# Machine-learning estimates for possibly hypothetical materials (not calculations)

SbON (space group No. 14), O vacancy hopping, ion charge: -2, path: the easiest | ML-HSE06 on a learned potential's paths | migration energy barrier: 0.8 eV
TlBeScS$_{3}$ (space group No. 63), Sc vacancy hopping, ion charge: 1, path: the easiest | ML-r2SCAN on a learned potential's paths | migration energy barrier: 1.6 eV
BaTi$_{2}$Se$_{5}$ (space group No. 164), interstitial Ba (Ba$_\text{i}$) diffusion, path: the easiest | ML-r2SCAN+rVV10 on a learned potential's paths | migration energy barrier: 1.1 eV
YTi$_{2}$Ga$_{4}$ (space group No. 139), Ga vacancy hopping, path: the easiest | ML-r2SCAN on a learned potential's paths | migration energy barrier: 0.7 eV